Estimates for ideal, clean interfaces

crystal	theory	remark	interface separation energy [J/m2]
copper diselenide (101) [Pnnm]/vanadium nitride (100) [Fm3̄m]	ML-r2SCAN+rVV10	-	1.2
Cu₃Sn(001) [Pmmn]/barium oxide (100) [Fm3̄m]	ML-r2SCAN+rVV10	this method failed a lab check: work of separation	0.7